# A fitted model's guesses for known or invented materials (not calculations)

ML-r2SCAN+rVV10 gives Ag₂MgSiTe₄ in I-42m (at 300 K) a lattice thermal conductivity κl in the c direction of 0.75 W/m·K.

ML-r2SCAN+U predicts that Ca₂MgCoS₄O₁₆ in C2/m (at 300 K) has a lattice thermal conductivity κl in the c direction of 1.52 W/m·K.

ML-r2SCAN+rVV10 predicts that NaOsCl6 in P42/m (at 300 K) has a lattice thermal conductivity κl in the c direction of 0.80 W/m·K.

ML-r2SCAN+U predicts that Ca₃Mg₃SiW₆O₂₃ in P1 (at 300 K) has a lattice thermal conductivity κl in the c direction of 3.03 W/m·K.

ML-DFT (r2SCAN) predicts that Rb2PdF6 in P-3m1 (at 300 K) has a lattice thermal conductivity κl in the c direction of 0.96 W/m·K.

ML-DFT (r2SCAN) predicts that Sc₄Al₆Ru₅O₂₅ in Cmcm (at 300 K) has a lattice thermal conductivity κl in the c direction of 11.4 W/m·K.

ML-DFT (r2SCAN) gives SmZn₂Bi₄TeF₁₇ in P-1 (at 300 K) a lattice thermal conductivity κl in the c direction of 1.05 W/m·K.

ML-r2SCAN+rVV10 predicts that AgInGa₂Te₂Se₂ in C2 (at 300 K) has a lattice thermal conductivity κl in the c direction of 1.03 W/m·K.

ML-DFT (r2SCAN) predicts that BaCaTi₂Ge₂O₁₀ in P2₁ (at 300 K) has a lattice thermal conductivity κl in the c direction of 2.84 W/m·K.

ML-r2SCAN+U+rVV10 predicts that Se₂PdO₆ in C2/m (at 300 K) has a lattice thermal conductivity κl in the c direction of 8.3 W/m·K.

ML-r2SCAN+U predicts that CaCoSeO₆ in P312 (at 300 K) has a lattice thermal conductivity κl in the c direction of 6.3 W/m·K.

ML-r2SCAN+rVV10 predicts that MnBr2 in P-3m1 (at 300 K) has a lattice thermal conductivity κl in the c direction of 0.76 W/m·K.

ML-r2SCAN+rVV10 predicts that AgMgGaTe₃ in Cm (at 300 K) has a lattice thermal conductivity κl in the c direction of 1.86 W/m·K.

ML-r2SCAN+rVV10 gives gallium oxychloride in Pca2₁ (at 300 K) a lattice thermal conductivity κl in the c direction of 4.9 W/m·K.

ML-r2SCAN+rVV10 predicts that Rb2Bi2US6 in C2/m (at 300 K) has a lattice thermal conductivity κl in the c direction of 0.79 W/m·K.

ML-r2SCAN+U predicts that NiW₃O₁₀ in P-1 (at 300 K) has a lattice thermal conductivity κl in the c direction of 5.7 W/m·K.

ML-DFT (r2SCAN) gives NaBaZr₂F₁₁ in I4/m (at 300 K) a lattice thermal conductivity κl in the c direction of 1.71 W/m·K.

ML-r2SCAN+rVV10 gives Ba₃O₂Se in P312 (at 300 K) a lattice thermal conductivity κl in the c direction of 1.44 W/m·K.

ML-r2SCAN+rVV10 predicts that CaSb₂Te₄ in I-4 (at 300 K) has a lattice thermal conductivity κl in the c direction of 0.46 W/m·K.

ML-r2SCAN+rVV10 gives SnF4 in I4/mmm (at 300 K) a lattice thermal conductivity κl in the c direction of 1.88 W/m·K.

ML-DFT (r2SCAN) gives SnBiO₂Br in Cmcm (at 300 K) a lattice thermal conductivity κl in the c direction of 3.27 W/m·K.

ML-DFT (r2SCAN) predicts that AgZrO(PO₄) in Cm (at 300 K) has a lattice thermal conductivity κl in the c direction of 1.52 W/m·K.

ML-DFT (r2SCAN) gives Pu₂Ti₂O₇ in C2/m (at 300 K) a lattice thermal conductivity κl in the c direction of 4.1 W/m·K.

ML-r2SCAN+rVV10 gives SrIn2Se2Te2 in Cccm (at 300 K) a lattice thermal conductivity κl in the c direction of 1.12 W/m·K.